Estimated by a model fitted to DFT

an orthorhombic Ti3B4 (001)/cubic CdTe (110) junction was studied in ML-predicted r2SCAN+rVV10 (remark: this method failed a lab check: work of separation), where its work of separation W_sep equals 1.53 J/m2. a hcp Lu (0001)/rhombohedral Ni3C (01-12) junction was studied in ML-predicted r2SCAN+rVV10, where its work of separation W_sep equals 4.35 J/m2. an orthorhombic CoGe2 (201)/cubic NiAl (110) junction was studied in ML-predicted r2SCAN+rVV10, where its work of separation W_sep equals 3.02 J/m2. a cubic Ir (111)/hexagonal BaAg5 (10-10) junction was studied in ML-predicted r2SCAN+rVV10, where its work of separation W_sep equals 2.65 J/m2. Within ML-predicted r2SCAN+rVV10, an orthorhombic TcP3 (100)/rhombohedral Ba2NF (01-12) junction is found to have a work of separation W_sep of 0.69 J/m2. a hexagonal NbAu2 (11-20)/tetragonal Zr3Te (110) junction was studied in ML-predicted r2SCAN+rVV10, where its work of separation W_sep equals 4.05 J/m2. an orthorhombic MgSiN2 (100)/rhombohedral CaCN2 (11-20) junction was studied in ML-predicted r2SCAN+rVV10, where its work of separation W_sep equals 1.27 J/m2. Within ML-predicted r2SCAN+rVV10, P-3m1 TiTe2(0001) on P63/mmc Zr2InN(10-10) is found to have a work of separation W_sep of 1.05 J/m2. Within ML-predicted r2SCAN+rVV10, an orthorhombic Nb2B3 (010)/trigonal Ta2C (0001) junction is found to have a work of separation W_sep of 4.73 J/m2. Cr(110) on LaAlO3(10−14) (rhombohedral perovskite structure) was studied in ML-predicted r2SCAN+rVV10 (remark: this method failed a lab check: a work of adhesion's change between two substrates), where its work of separation W_sep equals 1.93 J/m2. a cubic CoSi2 (111)/rock-salt HgPo (100) junction was studied in ML-predicted r2SCAN+rVV10, where its work of separation W_sep equals 1.3 J/m2. Within ML-predicted r2SCAN+rVV10, AlF3 (11−20) (rhombohedral trifluoride type) covered by Mg (0001) (remark: this method failed a lab check: a work of adhesion's change between two substrates) is found to have a work of separation W_sep of 0.44 J/m2. P63/mmc Tc(0001) on Fm-3m CaO(100) was studied in ML-predicted r2SCAN+rVV10 (remark: this method failed a lab check: work of separation), where its work of separation W_sep equals 1.18 J/m2. a cubic TiIr3 (110)/hexagonal NbB2 (0001) junction was studied in ML-predicted r2SCAN+rVV10, where its work of separation W_sep equals 6.32 J/m2. Within ML-predicted r2SCAN+rVV10, Pnma NiGe(001) on P6/mmm LaZn5(10-10) is found to have a work of separation W_sep of 2.74 J/m2. a hexagonal Zr5Si3 (10-10)/rhombohedral RbHoO2 (10-11) junction was studied in ML-predicted r2SCAN+rVV10 (remark: this method failed a lab check: work of separation), where its work of separation W_sep equals 1.49 J/m2. Within ML-predicted r2SCAN+rVV10, a tetragonal CuInS2 (101)/hexagonal Ba4Ta2O9 (0001) junction is found to have a work of separation W_sep of 0.6 J/m2. Within ML-predicted r2SCAN+rVV10, a hexagonal Ho (10-11)/orthorhombic NiSi (111) junction is found to have a work of separation W_sep of 3.63 J/m2. a cubic LaTe (100)/cubic TaIr3 (100) junction was studied in ML-predicted r2SCAN+rVV10, where its work of separation W_sep equals 2.75 J/m2. an orthorhombic Li2PdO2 (001)/rhombohedral CuRhO2 (10-14) junction was studied in ML-predicted r2SCAN+rVV10, where its work of separation W_sep equals 0.9 J/m2. Within ML-predicted r2SCAN+rVV10, a B2 YAg (100)/fcc Al (111) junction is found to have a work of separation W_sep of 2.47 J/m2. a cubic TaC (100)/cubic BP (110) junction was studied in ML-predicted r2SCAN+rVV10 (remark: this method failed a lab check: work of separation), where its work of separation W_sep equals 1.33 J/m2. I4/mcm TiSb2(110) on Pm-3m CuAu3(111) was studied in ML-predicted r2SCAN+rVV10, where its work of separation W_sep equals 2.23 J/m2. Within ML-predicted r2SCAN+rVV10, Cu3Au(111) on ZrO2(001) (baddeleyite structure) (remark: this method failed a lab check: a work of adhesion's change between two substrates) is found to have a work of separation W_sep of 0.9 J/m2.